Approximate values: calculated results with some random noise added.

When In substituting for Ge or Si at the Si0.75Ge0.25/Si(001) heterointerface (0.84×10¹⁴ cm⁻²) (remark: the alloy is an ordered stand-in) is treated with approximate DFT-r2SCAN, the E_seg (from bulk Si) is -0.10 eV.
For interstitial Br at the Si0.5Ge0.5/Si(110) interface (1.19×10¹⁴ cm⁻²) (remark: another sort of site lies lower; the alloy is an ordered stand-in), the energy to transfer the dopant from the Si0.5Ge0.5 interior to the interface at the approximate DFT-r2SCAN level of theory is about -0.01 eV.
The approximate DFT-HSE06 value of the energy to transfer the dopant from the In0.25Ga0.75N interior to the interface for carbon substituted for nitrogen at the interface of In0.25Ga0.75N grown on GaN(0001) (2.85×10¹⁴ cm⁻²) is -0.04 eV.
Modelling interstitial F at the GaAs/Ge(001) interface (1.55×10¹⁴ cm⁻²) with approximate DFT-r2SCAN, one finds that the E_seg (from bulk Ge) is about -0.57 eV.
With the approximate DFT-r2SCAN functional, the E_seg (from bulk Si) for Cl as an interstitial at the interface of Si0.75Ge0.25 on Si(001) (1.69×10¹⁴ per cm²) (remark: the alloy is an ordered stand-in) works out to about -0.07 eV.
Result for Cl as an interstitial at the interface of Si0.5Ge0.5 on Si(111) (1.95×10¹⁴ per cm²) (remark: the alloy is an ordered stand-in), approximate DFT-HSE06 level, E_seg (from bulk Si): about -0.23 eV.
